Estimated by a model fitted to DFT

Calculations on the Lu–vacancy complex (Lu_Hf–V_Hf) in monoclinic hafnia with surrogate HSE (remark: shallow levels aren't counted) yield a transition level above valence band (0/-1) of 1.1 eV.
With ML-predicted HSE, we obtain for the Li–Se complex (Li_Ga–Se_O) in beta-gallium(III) oxide (C2/m) (remark: shallow levels aren't counted) a transition level above valence band (+4/+2) of 1.52 eV.
Calculations on the Li–Zn complex (Li_Al–Zn_Al) in α-aluminum oxide (R-3c) with ML-predicted HSE (remark: shallow levels aren't counted) yield a transition level above valence band (+2/+1) of 0.23 eV.
With estimated HSE, we obtain for Na on Hf's site next to interstitial Na in HfZrO4 (Pc) (an ordered alloy) (remark: shallow levels aren't counted) a transition level above valence band (0/-2) of 1.34 eV.
With ML-HSE, we obtain for Zn on C's site next to interstitial vanadium (V, which isn't a vacancy) in 4H-SiC (P63mc) (remark: shallow levels aren't counted) a transition level above valence band (+2/+1) of 0.63 eV.
Calculations on interstitial Cr next to interstitial H in C (Fd-3m) with ML-HSE (remark: shallow levels aren't counted) yield a transition level above valence band (+1/0) of 3.45 eV.
With estimated HSE, we obtain for the Be–F complex (Be_In–F_i) in bixbyite indium(III) oxide (remark: shallow levels aren't counted) a transition level above valence band (-1/-2) of 1.95 eV.
With surrogate HSE, we obtain for Na on Zr's site next to Ta on Zr's site in monoclinic ZrO2 (P21/c) (remark: shallow levels aren't counted) a transition level above valence band (-2/-3) of 5.17 eV.
Calculations on the H–Ni complex (H_i–Ni_i) in gallium(III) nitride with estimated HSE (remark: shallow levels aren't counted) yield a transition level above valence band (+2/+1) of 1.01 eV.
Calculations on the Fe–N complex (Fe_i–N_i) in silicon with ML-estimated HSE (remark: shallow levels aren't counted) yield a transition level above valence band (+1/0) of 0.55 eV.
Calculations on Al on Ge's site next to Ga on Si's site in zinc-blende SiGe (F-43m) (an ordered alloy) with ML-predicted HSE (remark: shallow levels aren't counted) yield a transition level above valence band (-1/-2) of 0.4 eV.
With ML-estimated HSE, we obtain for Sn on Al's site next to interstitial Fe in wurtzite AlN (P63mc) (remark: shallow levels aren't counted) a transition level above valence band (0/-1) of 4.3 eV.
With ML-estimated HSE, we obtain for interstitial N next to interstitial Na in α-quartz SiO2 (P3221) (remark: shallow levels aren't counted) a transition level above valence band (+1/0) of 2.59 eV.
Calculations on the Ga–O complex (Ga_P–O_P) in indium(III) phosphide with estimated HSE (remark: shallow levels aren't counted) yield a transition level above valence band (+1/0) of 0.58 eV.
With ML-estimated HSE, we obtain for the C–Fe complex (C_N–Fe_Si) in beta-silicon nitride (remark: shallow levels aren't counted) a transition level above valence band (-1/-2) of 3.5 eV.